Estimated by a model fitted to DFT

At the surrogate r2SCAN+rVV10 level, a tetragonal PdHg(101)/tetragonal CsN3(110) junction (remark: this method failed a lab check: work of separation) shows a work of separation of 0.2 J/m².

At the surrogate r2SCAN+rVV10 level, an orthorhombic Ru2Si(010)/cubic Sc4C3(100) junction (remark: this method failed a lab check: work of separation) shows a work of separation of 3.24 J/m².